Estimates, from a fitted model

For each compound: ML-estimated C11 [GPa]; ML-estimated volume per atom [Å³]
Pd₂.₀₆₅₅Mn₀.₃₆₄₅Fe₀.₄₇Ca₀.₁₂Al₁.₉₈Si₃O₁₂ is 330, 10.22
HCl₀.₇₅Br₀.₂₅ is 9, 20.2
Bi0.06Sb1.94Te3 is 73, 32.0
Sc₀.₆₅Ta₀.₃₅Co₂ is 240, 13.36
In₀.₆₉Pb₀.₃₁ is 47, 27.9
Mn₀.₈₄Ni₁.₁₆ is 190, 12.21
Lu0.97Zr0.03 is 90, 29.4
SnRu is 250, 18.12
Ta₀.₈₅Mo₀.₁₅ is 300, 17.75
Fd-3m Y1.152Gd0.768Ru2O6.88 is 310, 11.95
I4₁/a LiGa₀.₀₈Y₀.₉₂F₄ is 120, 11.84
Mg0.4Nb0.6PbO3 is 160, 13.20
Cd₂Ir₃S₈ is 150, 18.82
BaLiCl₃ is 58, 23.8
Ti₀.₉₇Ta₀.₀₃Co is 210, 13.50
ZnSe₀.₉₉O₀.₀₁ is 90, 22.6
RbCs4W2HgCl15 is 20, 31.1
Ho4PbNi is 100, 25.8
V₀.₉₆Cr₀.₀₄ is 240, 13.70
HfNi₂B₂C is 360, 9.89
SeCl6 is 13, 27.6
FIn is 53, 20.0
KCaF₃ is 110, 16.75
VMg₅ is 80, 21.3
Mo₃Sb₆.₅₃Te₀.₄₇ is 180, 22.2
Pt₀.₉₂Br₀.₀₈ is 310, 15.64
Si0.9P0.1 is 160, 19.67
Cu₄DyIn is 170, 15.43
P63/mmc Br2O5 is 36, 15.91
Zn₂SnS₄ is 64, 22.3
Na₂LiI₃ is 29, 31.4
Li₅Ga₂Br₁₁ is 25, 26.3